Surrogate-model predictions

formula  theory  remark  work of separation per unit area [J/m2]
PtSb(10-11) [P6$_3$/mmc] on top of Ir(100) [Fm-3m]  ML-estimated r2SCAN+rVV10  -  3.3
LaGa$_2$(10-11) [P6/mmm] on top of CsPbBr$_3$(110) [Pm-3m]  ML-estimated r2SCAN+rVV10  this method failed a lab check: work of separation  0.7
ZrRu(100) [Pm-3m] on top of SrMg$_2$Sb$_2$(10-11) [P-3m1]  ML-estimated r2SCAN+rVV10  this method failed a lab check: work of separation  2.1
I4/mmm NbPd3(112) on Immm Na2PtO2(011)  ML-estimated r2SCAN+rVV10  this method failed a lab check: work of separation  1
ScNiBi(100) [F-43m] on top of Ca$_4$As$_2$O(001) [I4/mmm]  ML-estimated r2SCAN+rVV10  -  1.6
Ca(110) [Fm-3m] on top of CsCl(110) [Pm-3m]  ML-estimated r2SCAN+rVV10  this method failed a lab check: work of separation  0.6
Pm-3n V3Sb(100) on Fd-3m Ge(111)  ML-estimated r2SCAN+rVV10  this method failed a lab check: work of separation  2.8
W$_5$Si$_3$(101) [I4/mcm] on top of ZrGe(010) [Pnma]  ML-estimated r2SCAN+rVV10  -  3.3
PdHg(110) [P4/mmm] on top of CdSe(0001)B [P6$_3$mc]  ML-estimated r2SCAN+rVV10  this method failed a lab check: work of separation  1
Nb$_3$Ge(111) [Pm-3n] on top of TaON(100) [P2$_1$/c]  ML-estimated r2SCAN+rVV10  this method failed a lab check: work of separation  2.2
Ta(111) [Im-3m] on top of Ni$_3$Si(111) [Pm-3m]  ML-estimated r2SCAN+rVV10  -  4.6
Imm2 Cu2SnTe3(010) on R-3m B6P(10-11)  ML-estimated r2SCAN+rVV10  this method failed a lab check: work of separation  1.6